These calculated values have been blurred a little, so none is exact

Task: estimate the approximate r2SCAN result for interstitially diffusing Si in the 0 charge state in Al2O3 (corundum).
Answer: diffusion barrier (within the (0 0 1) plane) 2.28 eV

Q: What does approximate HSE06 give for the 0 state of mobile interstitial Ru in zinc-blende ZnTe (unpaired electrons: 2) (remark: The search reached its limit of time before it had tried every likely hop, so a lower path is likelier than usual)?
A: The kinetic barrier to long-range diffusion (in all three dimensions) is 1.03 eV.